Output of a DFT surrogate for possibly hypothetical materials (not simulated directly).

With ML-DD-RSH-CAM, we obtain for Se vacancy in MgCdSe2 in I-42d (remark: further charges may be stable) a (−1/0) charge transition level above the VBM of 3.40 eV. With ML-DFT-r2SCAN, we obtain for Li12 Mg5 S15 Zn4 in Cm, No. 8 a predicted energy gap of 3.52 eV.